Al$_{2}$HfSe$_{5}$ [Cmcm], (130) surface plane by an ML model of the study of adsorption in HSE06+D4 (starting from r2SCAN+rVV10's structures) -> E$_{ads}$(S) from HSE06+D4 -0.08 eV
BaIrAu2 [Cmcm], (112) surface by ML-RPBE -> H adsorption energy (RPBE) -0.44 eV
GaCrAl [Amm2], (100) surface plane by an ML model of the study of adsorption in HSE06+D4 (starting from r2SCAN's structures) -> HSE06-D4 adsorption energy of CO -1.49 eV
CuAlTe2 [I-42d], (114) surface by ML-RPBE -> C adsorption energy (RPBE) 4.22 eV
Ac$_{3}$Sn$_{2}$Au$_{3}$In [Amm2], (001) surface plane by ML-RPBE -> N adsorption energy (RPBE) -0.18 eV
GdZrB$_{4}$ [P6/mmm], (0001) surface plane by ML-RPBE -> N adsorption energy (RPBE) -1.01 eV
ordered Mg$_{0.5}$Zn$_{0.5}$O [P$\bar{4}$m2], (112) surface plane by an ML model of the study of adsorption in HSE06 (starting from r2SCAN's structures) -> energy of sulfur adsorption with the Heyd–Scuseria–Ernzerhof (HSE06) functional 0.68 eV
YAg4As2 [P42/mnm], (211) surface by ML-RPBE -> RPBE-calculated adsorption energy E$_{ads}$ for OOH 2.68 eV
ThLa$_{3}$O$_{4}$ [Pm$\bar{3}$m], (100) surface plane by ML-RPBE -> Cl adsorption energy (RPBE) -2.69 eV
Cr2NiIr [P4/mmm], (110) surface by ML-DFT (r2SCAN) -> meta-GGA (r2SCAN) adsorption energy for *H -0.77 eV
Mo$_{5}$Ge$_{2}$P$_{5}$ [P$\bar{4}$n2], (001) surface plane by ML-DFT (r2SCAN) -> *NH$_{3}$ adsorption energy ΔE from r2SCAN -0.86 eV
KTi9NbAl26O5 [I4mm], (001) surface by ML-RPBE -> H adsorption energy (RPBE) -0.05 eV
Cs$_{3}$AsTe$_{3}$ [C2/c], (010) surface plane by an ML model of the study of adsorption in HSE06 (starting from r2SCAN+rVV10's structures) -> CO adsorption energy (HSE06) -0.14 eV
CaCu$_{2}$SiP [P4/nmm], (112) surface plane by ML-RPBE -> RPBE-calculated adsorption energy E$_{ads}$ for CO -0.63 eV
Ta6Fe5Co [Immm], (114) surface by ML-DFT (r2SCAN) -> meta-GGA (r2SCAN) adsorption energy for *H -0.97 eV
CdSn2 [I4/m], (101) surface by ML-RPBE -> RPBE-calculated adsorption energy E$_{ads}$ for CH$_{3}$ 1.18 eV
CuAlHfS$_{4}$ [Imma], (112) surface plane by an ML model of the study of adsorption in HSE06 (starting from r2SCAN+rVV10's structures) -> energy of oxygen adsorption with the Heyd–Scuseria–Ernzerhof (HSE06) functional 0.92 eV
YRh3Sb [I4mm], (112) surface by an ML model of the study of adsorption in HSE06 (starting from r2SCAN's structures) -> CO adsorption energy (HSE06) -2.58 eV
ordered In$_{0.5}$Ga$_{0.5}$N [Pmc2$_{1}$], (010) surface plane by an ML model of the study of adsorption in HSE06+D4 (starting from r2SCAN's structures) -> E$_{ads}$(N) from HSE06+D4 2.11 eV
Ta$_{4}$CoC$_{2}$ [P$\bar{3}$m1], (20$\bar{2}$1) surface plane by ML-RPBE -> RPBE-calculated adsorption energy E$_{ads}$ for OOH 1.80 eV
Mg2In2Ge2Pd3Ru3 [I-4], (101) surface by an ML model of the study of adsorption in HSE06 (starting from r2SCAN's structures) -> energy of hydrogen adsorption with the Heyd–Scuseria–Ernzerhof (HSE06) functional -0.77 eV
Nb$_{2}$CSb [P6$_{3}$/mmc], (10$\bar{1}$0) surface plane by ML-RPBE -> S adsorption energy (RPBE) -1.41 eV
Li$_{2}$AgP [P6$_{3}$/mmc], (0001) surface plane by an ML model of the study of adsorption in HSE06+D4 (starting from r2SCAN+rVV10's structures) -> E$_{ads}$(O) from HSE06+D4 0.77 eV
Zr2TiN3 [I4/mmm], (001) surface by ML-RPBE -> C adsorption energy (RPBE) 3.60 eV